Approximate values: calculated results with some random noise added.

Checked the approximate r2SCAN with HSE06 band edges electron injection barrier for Zr2Si on 6H-SiC(000-1) (remark: this method failed its lab check) and got 1.0 eV.
With the approximate r2SCAN+rVV10 with HSE06 band edges functional, the electron injection barrier for P63/mcm Ti5Si3(10-11) on R-3m CuRhO2(10-14) (remark: this method failed a lab check: a barrier's change between two metals on one substrate) works out to about 0.91 eV.
If approximate r2SCAN with HSE06 band edges is used for a TaIr/InAlP2(001) Schottky contact (remark: this method failed its lab check), the resulting electron injection barrier is 1.0 eV.
The approximate r2SCAN+rVV10 with HSE06 band edges prediction for the electron injection barrier of Cu(001) on LaScO3(010) is about 3.5 eV.
Estimated electron injection barrier for Os on CdS(10-10) (remark: this method failed a lab check: a barrier's change between two contacts on one III–V crystal; this method failed a lab check: a barrier's change between two nitrides or other such compounds on Si or Ge) (approximate r2SCAN with HSE06 band edges): about 0.06 eV.
The entry for a RhBi/ZnO(000-1) Schottky contact (remark: this method failed its lab check) records the approximate r2SCAN with HSE06 band edges electron injection barrier as 1.1 eV.
The table lists the approximate r2SCAN+rVV10 with HSE06 band edges electron injection barrier for Cmc2_1 Si2N2O(100) covered by Fm-3m Al(111) (remark: this method failed a lab check: a barrier's change between two metals on one substrate) as about 3.64 eV.
Approximate r2SCAN+rVV10 with HSE06 band edges electron injection barrier for Ag(111) on YF3(010) (β-YF3 structure): about 3.65 eV.
The entry for Ta3B4 on Ga2AsP(001) (remark: this method failed its lab check) records the approximate r2SCAN with HSE06 band edges electron injection barrier as 1.53 eV.
